Neither calculated nor measured, every value below is a machine-learned model's estimate of what the named method would find. Some random noise has been added.

We consider a complex of the Ta-on-Ge substitution and Zr occupying one Si site at nearest-neighbour separation in SiGe, for which the surrogate HSE06 neutral binding energy (referenced to the two isolated neutral defects, positive if pairing is favoured) is 1.9 eV.
With exchange and correlation described by surrogate HSE06, the vacancy-dopant cluster binding energy (amount by which the neutral cluster lies below all its isolated neutral parts) for the Mg3SeV complex in Ge is 5.31 eV.
Evaluating the defect-defect binding energy for a single Re atom replacing Si paired with a single Br atom replacing Ge at nearest-neighbour distance in SiGe, ordered as zinc blende (the real alloy is random) (remark: all defects neutral) with surrogate HSE06 gives 1.9 eV.
[surrogate HSE06] The defect-defect binding energy for an extra H atom between lattice sites and Ta at a site normally held by Si on neighbouring sites in SiGe, ordered as zinc blende (the real alloy is random) (remark: all defects neutral) is about 1.5 eV.
Evaluating the pair binding energy (neutral charge states, negative if unbound) for a defect pair in Si (Fd-3m) with a single Fe atom replacing Si next to Ta occupying one Si site with surrogate HSE06 gives about 2.5 eV.
The interstitial binding energy (relative to the existing neutral cluster and a distant neutral interstitial, positive if bound) obtained with surrogate HSE06 for the defect in germanium made by adding the H interstitial to a cluster of one Sb substituted next to a vacancy is about 2.2 eV.
The predicted attachment energy (one extra neutral interstitial joining a neutral cluster, positive if bound) for the complex formed when the Cu interstitial joins a monovacancy with two Zn substituted in its first shell in germanium, using surrogate HSE06, is 2.7 eV.
Modelling the Ga_Si substitutional defect as a nearest neighbour of Te at a site normally held by Si in Si with surrogate HSE06, one finds that the pairing energy (isolated neutral defects minus neutral pair, positive if bound) is 2.1 eV.
The entry for a vacancy decorated with three Sb and one Mg on adjacent substitutional sites in germanium records the surrogate HSE06 total binding energy (neutral cluster relative to all its separate neutral parts, positive if bound) as 6.3 eV.
Surrogate HSE06 predicts the defect-pair binding energy for the nearest-neighbour pair of a single vacancy and Ni at an interstitial site in germanium (remark: all defects neutral) to be about 2.77 eV.
The surrogate HSE06 pair stabilization energy (energy saved by combining two neutral defects into a neutral complex) for the 1NN complex of one Na atom in an interstitial position with substitutional Se on the Ge site in SiGe, ordered as zinc blende (the real alloy is random) is 0.8 eV.
If you need the neutral-pair binding energy (positive when the pair is more stable than its separate neutral parts) for the first-neighbour pair formed by As occupying one Ge site and Br on the Ge sublattice in germanium, surrogate HSE06 gives 1.3 eV.
The surrogate HSE06 value of the defect binding energy (pair and separate parts all uncharged, positive means bound) for substitutional Na on the Ge site as a nearest neighbour of the P_Si substitutional defect in SiGe, ordered as zinc blende (the real alloy is random) is about 2.2 eV.
Surrogate HSE06 predicts the defect-defect binding energy for the Li interstitial directly beside an interstitial Cr atom in silicon (remark: all defects neutral) to be 0.7 eV.
The value we adopt for the surrogate HSE06 pairing energy (isolated neutral defects minus neutral pair, positive if bound) of the first-neighbour pair formed by vanadium at a site normally held by Ge and H at a site normally held by Ge in SiGe (F-43m) is 2.1 eV.
The short answer is that the surrogate HSE06 incremental binding energy (separate cluster and interstitial minus the combined complex, all neutral) for the O_i defect bound to the AlV cluster in Ge is 2.6 eV.
This section concerns the complex formed when a single Na interstitial joins the vacancy-centred Mg2V cluster in Ge (Fd-3m) (remark: all defects neutral), whose stepwise interstitial binding energy in surrogate HSE06 is about 1.7 eV.
